Estimates, from a fitted model

Each compound, then its ML-estimated volume per atom V₀ [Å³/atom]
Ag2 As2 O7 Pd1 is 14.12
Zn2SnSiN4 is 11.80
B8 O20 Pb2 Pr6 Se3 is 14.55
Mg-Bi compound MgBi [P6_3mc, no. 186] is 30.2
La2 S4 Sn1 Te1 is 24.6
KScBP2HO1.8S7.2 is 21.0
Ba3 Mn1 O3 S3 is 21.9
Zn2NiGe2O7 is 11.06